Learned estimates of DFT results for materials that may not exist.

According to ML-DFT-r2SCAN, CaAc2B6Mo2O19 (space group P1) (at 300 K) has a cutoff frequency for 50% of the phonon heat transport of 47 cm⁻¹.
At the ML-r2SCAN+rVV10 level, HK3S2 (space group P2_1/c) (300 K) shows a cutoff frequency for 50% of the phonon heat transport of 37 cm⁻¹.
According to ML-DFT-r2SCAN, Cl7La23O34W (space group Cmcm) (300 K) has a cutoff frequency for 50% of the phonon heat transport of 41 cm⁻¹.
At the ML-r2SCAN+rVV10 level, Tl3NaSe2 (space group P-4m2) (at 300 K) shows a cutoff frequency for 50% of the phonon heat transport of 22 cm⁻¹.
At the ML-DFT-r2SCAN level, Ca2K4MgN6Si2 (space group C2/m) (300 K) shows a cutoff frequency for 50% of the phonon heat transport of 81 cm⁻¹.
According to ML-r2SCAN+U, O10Sr4Ti3 (space group Cmce) (300 K) has a cutoff frequency for 50% of the phonon heat transport of 107 cm⁻¹.
According to ML-DFT-r2SCAN, KAc6CuSnS13 (space group Pm) (at 300 K) has a cutoff frequency for 50% of the phonon heat transport of 29 cm⁻¹.
At the ML-r2SCAN+rVV10 level, SnP2O6F2 (space group P-3) (at 300 K) shows a cutoff frequency for 50% of the phonon heat transport of 54 cm⁻¹.
According to ML-DFT-r2SCAN, AlO4Ta (space group C2/m) (300 K) has a cutoff frequency for 50% of the phonon heat transport of 69 cm⁻¹.
At the ML-DFT-r2SCAN level, BCa2CsF2O3 (space group R32) (300 K) shows a cutoff frequency for 50% of the phonon heat transport of 64 cm⁻¹.
According to ML-DFT-r2SCAN, CdN29Pm29S (space group C2/m) (300 K) has a cutoff frequency for 50% of the phonon heat transport of 58 cm⁻¹.
According to ML-DFT-r2SCAN, InMoN3 (space group P2_1/m) (300 K) has a cutoff frequency for 50% of the phonon heat transport of 60 cm⁻¹.
At the ML-DFT-r2SCAN level, N4Th3 (space group I-43d) (300 K) shows a cutoff frequency for 50% of the phonon heat transport of 56 cm⁻¹.
At the ML-DFT-r2SCAN level, Fe3H20Mg6Ra (space group Cmc2_1) (300 K) shows a cutoff frequency for 50% of the phonon heat transport of 51 cm⁻¹.
According to ML-DFT-r2SCAN, ScBr3 (space group R-3c) (at 300 K) has a cutoff frequency for 50% of the phonon heat transport of 40 cm⁻¹.
At the ML-r2SCAN+rVV10 level, Ho2CdO4 (space group Fd-3m) (at 300 K) shows a cutoff frequency for 50% of the phonon heat transport of 42 cm⁻¹.
According to ML-r2SCAN+U, F3OV (space group P2_1/c) (300 K) has a cutoff frequency for 50% of the phonon heat transport of 52 cm⁻¹.
At the ML-DFT-r2SCAN level, As2LaO8Sc (space group I-4m2) (300 K) shows a cutoff frequency for 50% of the phonon heat transport of 70 cm⁻¹.
According to ML-r2SCAN+rVV10, Cs2PbGe (space group I41cd) (at 300 K) has a cutoff frequency for 50% of the phonon heat transport of 17 cm⁻¹.
At the ML-DFT-r2SCAN level, CaAl2Sn2O8 (space group P-3) (at 300 K) shows a cutoff frequency for 50% of the phonon heat transport of 56 cm⁻¹.
According to ML-DFT-r2SCAN, GaK2O24P8Y (space group C2/m) (300 K) has a cutoff frequency for 50% of the phonon heat transport of 55 cm⁻¹.
According to ML-r2SCAN+rVV10, AsBaMgPSr (space group Cmc2_1) (300 K) has a cutoff frequency for 50% of the phonon heat transport of 42 cm⁻¹.
At the ML-r2SCAN+U+rVV10 level, La3TaV2O9 (space group P21/c) (at 300 K) shows a cutoff frequency for 50% of the phonon heat transport of 51 cm⁻¹.
At the ML-DFT-r2SCAN level, ErIr4La7O24 (space group Pm-3m) (300 K) shows a cutoff frequency for 50% of the phonon heat transport of 53 cm⁻¹.